Surrogate-model predictions for materials that may not exist

When the (001) surface of Ca3Sc4O9 (C2/m) (from the bulk band edges) is calculated with ML-HSE06, the IP is 5.82 eV.